Surrogate-model predictions

Formula	Method	Remark	Work of separation [J/m2]
hexagonal TiB2(10-12) on half-Heusler HoNiSb(110)	surrogate r²SCAN+rVV10	this method failed a lab check: work of separation	2.86
P4/mmm MnGa(001) on I-42d AgInS2(101)	surrogate r²SCAN+rVV10	this method failed a lab check: work of separation	2.19